Estimates, from a fitted model

Q: What is the ML-estimated static dielectric constant of BaNb2Bi2O9?
A: 422.